# A fitted model's guesses for real and hypothetical materials (not first-principles results)

Compound; Symmetry; Theory; Result
YZrScSb₄Pt₄; I4̄2m, #121; ML-r2SCAN; mean electron mass 0.6 m_e
NbRh on CdS(10-10); -; ML-r2SCAN; interface energy 0.4 J/m²